We used a machine-learned model to estimate what the named method would give for every value below; these are not calculations or measurements. Some random noise has been added.

Property: dopant segregation energy; system: Al0.7Ca0.3O1.35 on SiGe3(001) with Sn substituting for Si at the interface (remark: an idealized interface; a learned potential made the glass); ML-DFT-r2SCAN value: about -0.6 eV.
If ML-DFT-r2SCAN is used for a single Au interstitial at the interface that Si(110) forms with TaB2 (remark: an idealized interface), the resulting dopant segregation energy (positive if the dopant prefers the semiconductor interior to every interface site) is about -3.0 eV.
The dopant segregation energy (positive if the dopant prefers the semiconductor interior to every interface site) that ML-DFT-r2SCAN assigns to a single Na interstitial at the VRh3/Ge(100) interface (remark: an idealized interface) is -1.5 eV.
Question: For the Al_Si substitutional defect at an interface site in the HfO1.22N0.52/SiGe(100) stack (remark: an idealized interface; a learned potential made the glass), what is the dopant segregation energy in ML-DFT-r2SCAN? Answer: about -0.9 eV.
The entry for a single N interstitial at the buried interface of GdSi (FeB type)-covered SiGe(110) (remark: an idealized interface) records the ML-DFT-r2SCAN segregation energy (best interface site versus semiconductor bulk, negative values favour pile-up) as -4.4 eV.
The interface segregation energy (lowest-energy interface site minus semiconductor bulk site) obtained with ML-DFT-r2SCAN for interstitial Au at the interface between Ta2B and Si(111) (remark: an idealized interface) is -2.71 eV.
In this work, the interface segregation energy (referenced to the dopant inside the semiconductor, negative if the best interface site attracts it) for Mn at an interstitial site at an interface site in the Ta2Co/Si(111) stack (remark: an idealized interface) at the ML-DFT-r2SCAN level is -2.2 eV.
The short answer is that the ML-DFT-r2SCAN dopant segregation energy (positive if the dopant prefers the semiconductor interior to every interface site) for Ti at an interstitial site at the buried interface of Ca5Ge3-covered Si(110) (remark: an idealized interface) is -0.5 eV.
For reference, the ML-DFT-r2SCAN segregation energy for the Zn_Ge substitutional defect at the interface between PdGe and Ge(111) (remark: an idealized interface) is -1.24 eV.
The bulk-to-interface segregation energy that ML-DFT-r2SCAN assigns to one Se atom in place of a host Si atom at the interface of SrGe on Si(110) (remark: an idealized interface) is about -3.1 eV.
